formula & space group & method & estimated band gap [eV] \\
\hline
Ga$_{15}$O$_{32}$SbSn$_{8}$ & P1 & ML-DFT-r2SCAN & 2.33 \\